Estimates for ideal, clean interfaces

ScAl$_{3}$(110) (Pm$\bar{3}$m) deposited on YPd$_{3}$(111) (Pm$\bar{3}$m) by ML-estimated r²SCAN+rVV10 → work of separation per unit area 2.9 J/m²
Hf$_{5}$Te$_{4}$(110) (I4/m) deposited on OsAs$_{2}$(010) (Pnnm) by ML-estimated r²SCAN+rVV10 (remark: this method failed a lab check: work of separation) → work of separation per unit area 1.2 J/m²